Surrogate-model predictions

We ran surrogate HSE06 on the Al_Ge substitutional defect paired with one Te atom in place of a host O atom at nearest-neighbour distance in quartz-type GeO2 (remark: shallow levels aren't counted) and found that its transition level above valence band (0/-1) is 3.13 eV. When Nb replacing a Ge atom next to substitutional P on the Ge sublattice in SiGe, ordered as zinc blende (the real alloy is random) is calculated with ML-predicted HSE06 (remark: shallow levels aren't counted), the ε(+2/+1) measured down from the conduction band edge is 0.67 eV.